Estimates, from a fitted model

# ML-estimated lowest direct gap [eV]; ML-estimated melting point [K]; ML-estimated formation enthalpy [eV/atom]; ML-estimated Young's modulus [GPa]; ML-estimated band gap [eV]
Ca2Sn3GeSe10, 1.84 1004 -0.8 37.6 1.49